Estimates for ideal, clean interfaces

La(111) on NaTaO3(001) (orthorhombic perovskite structure) by estimated r²SCAN+rVV10 (remark: this method failed a lab check: a work of adhesion's change between two substrates) -> interfacial cleavage energy 1.52 J/m^2
Al(100) deposited on Mo(111) by estimated r²SCAN+rVV10 -> work of separation (WoS) 4.26 J/m^2
Mo$_5$Si$_3$(101) deposited on CaO$_2$H$_2$(0001) by estimated r²SCAN+rVV10 (remark: this method failed a lab check: work of separation) -> work of separation (WoS) 0.79 J/m^2
La$_{10}$Si$_8$O$_3$(10-10) deposited on BaTiF$_6$(01-12) by estimated r²SCAN+rVV10 (remark: this method failed a lab check: work of separation) -> work of separation (WoS) 1.05 J/m^2
MgAg(100) deposited on MoC(11-20) by estimated r²SCAN+rVV10 -> work of separation (WoS) 2.47 J/m^2
hexagonal C(0001) deposited on AlO$_2$H(100) by estimated r²SCAN+rVV10 (remark: this method failed a lab check: work of separation) -> work of separation (WoS) 0.25 J/m^2
ScAl$_3$(110) deposited on CoGa(111) by estimated r²SCAN+rVV10 -> work of separation (WoS) 3.87 J/m^2
MgGa$_2$O$_4$(001) with an Os(0001) overlayer by estimated r²SCAN+rVV10 (remark: this method failed a lab check: a work of adhesion's change between two substrates) -> interfacial cleavage energy 1.17 J/m^2
MgPd(111) deposited on WC(10-11) by estimated r²SCAN+rVV10 -> work of separation (WoS) 3.33 J/m^2
V$_6$C$_5$(0001) deposited on Cs(111) by estimated r²SCAN+rVV10 -> work of separation (WoS) 1 J/m^2
Dy$_2$O$_3$(110) deposited on ZnTiO$_3$(10-14) by estimated r²SCAN+rVV10 -> work of separation (WoS) 1.89 J/m^2
Zr$_5$Ge$_3$(0001) deposited on AgScSe$_2$(0001) by estimated r²SCAN+rVV10 (remark: this method failed a lab check: work of separation) -> work of separation (WoS) 2.51 J/m^2